## hafnium disulfide (HfS2) (space group #194), chromium atom occupying a hafnium lattice site (Cr(Hf))
ML-HSE06 results
remark: further charges may be stable
(0/−) CTL above the VBM: 0.52 eV

## AgCuHgGeS4 (space group #82), lanthanum atom occupying a mercury lattice site (La(Hg))
ML-r2SCAN with HSE06 band edges results
remark: further charges may be stable
(+/0) CTL above the VBM: 1.01 eV

## Sc3CrCo4 (201) surface (space group #123)
ML-r²SCAN results
WF: 3.61 eV

## gallium phosphide (GaP) (space group #186), zirconium atom occupying a phosphorus lattice site (Zr(P)), defect formation energy minimized over growth conditions
ML-r2SCAN with HSE06 band edges results
remark: further charges may be stable
defect formation enthalpy with the Fermi energy at midgap: 3.62 eV

## copper peroxide (CuO2) (space group #62)
ML-r2SCAN+U results
heat of formation: -0.30 eV/atom

## Si3As2S3 (space group P21/c)
ML-HSE06 results
high-frequency dielectric constant ε_∞: 5.81

## LaAuIn4 (space group #63)
ML-r²SCAN results
estimated band-gap energy: 0.00 eV

## non-crystalline Te19.8W7.1Ge4O69
ML-r2SCAN+rVV10 results
remark: a learned potential made the glass
formation energy relative to the pure elements: -1.49 eV/atom

## interface of La0.5Y0.5LuO3 with NaTa0.25Sb0.75O3 (substrate: SrHfO3(001))
an ML model of a dielectric-dependent hybrid + spin-orbit coupling results
remark: this method failed a lab check
barrier height for electrons going from La0.5Y0.5LuO3 to NaTa0.25Sb0.75O3: -3.88 eV

## monoclinic MnPS3(001)/cubic ZnGa2O4(100)
ML-r2SCAN+rVV10 with HSE06 band edges results
barrier height for holes going from MnPS3 to ZnGa2O4: 2.12 eV

## LaSc5Au4 (space group #123)
ML-r²SCAN results
estimated band-gap energy: 0.00 eV

## ErNi2Al3 (space group #191)
ML-r²SCAN results
remark: 4f levels left out
estimated band-gap energy: 0.00 eV

## Sc4Ta2In3N3 (space group #15)
ML-r²SCAN results
estimated band-gap energy: 0.00 eV

## tetragonal Zr3GeO8(001)/monoclinic InTaO4(010) interface
ML-r2SCAN+rVV10 results
remark: this method failed a lab check
work of interfacial separation: 2.28 J/m^2

## interface of InGaAs (62.5% In) with CdSSe (6.25% Se) (substrate: Zn0.6875Cd0.3125S(001))
ML-HSE06 + spin-orbit coupling results
remark: this method failed a lab check
barrier height for holes going from In0.625Ga0.375As to CdS0.9375Se0.0625: 1.50 eV

## scandium monogermanide (ScGe) (space group #63)
ML-r²SCAN results
orientation-averaged linear expansion coefficient α(300 K): 11.2 10⁻⁶/K

## P21/c Ba3As14(010) on P3121 GeO2(01-11), fit 2
ML-r2SCAN+rVV10 results
remark: this method failed a lab check
work of interfacial separation: 1.16 J/m^2

## Ac2C2N (space group #141), neutral nitrogen monovacancy (V(N)), nitrogen chemical potential at its upper limit
ML-r²SCAN results
E_f: 2.63 eV

## interface of AlAsP (12.5% P) with In0.25Al0.75As0.375P0.625 (substrate: GaAs(001))
ML-HSE06 + spin-orbit coupling results
remark: this method failed a lab check
barrier height for electrons going from AlAs0.875P0.125 to In0.25Al0.75As0.375P0.625: -0.01 eV

## O-terminated diamond(100)/ReB2 interface
ML-r²SCAN results
interfacial energy: -0.83 J/m^2

## SrCu2P2 (space group #139)
ML-r²SCAN results
heat of formation: -0.65 eV/atom

## Zn (space group P6/mmm), dilute Bi solute
ML-r²SCAN results
impurity solution energy relative to its pure element: 1.26 eV

## SrSiO3 (space group Cmcm), (010) surface, from the bulk band edges
ML-HSE06 results
ionisation energy: 5.49 eV

## LaIn2Sn (space group Fm-3m)
ML-r²SCAN results
G-modulus: 20.7 GPa

## R-3 ZnTiO3(0001) on P312 SrGeTeO6(0001)
ML-r2SCAN+rVV10 results
remark: this method failed a lab check
work of interfacial separation: 1.37 J/m^2

## copper(II) phosphate (Cu3(PO4)2) (space group #14)
ML-r²SCAN results
m_e*: 13.1 mₑ

## Ag2MgGeTe4 (space group #121), at a temperature of 300 K
ML-r2SCAN+rVV10 results
κ_lat without phonon-isotope scattering: 1.00 W m⁻¹ K⁻¹

## cubic Ge(100)/monoclinic Bi2Se3O10(100) interface
ML-r2SCAN+rVV10 results
remark: this method failed a lab check
work of interfacial separation: 0.85 J/m^2

## Y8Ga15Sb (space group P3m1)
ML-r²SCAN results
remark: without LO-TO splitting
highest phonon wavenumber at q = 0 (without LO–TO splitting): 240 1/cm

## MgBaSe2 (space group #31), Mg–Ba antisite pair, charge: 0
ML-r2SCAN+rVV10 results
E_f (close antisite pair): 1.39 eV

## MoPt4 (0001) surface (space group #166)
ML-r2SCAN+rVV10 results
WF: 5.59 eV

## Ga2Si4Ge2O15 (100) surface (space group #2)
ML-r2SCAN+rVV10 results
ionisation energy: 8.31 eV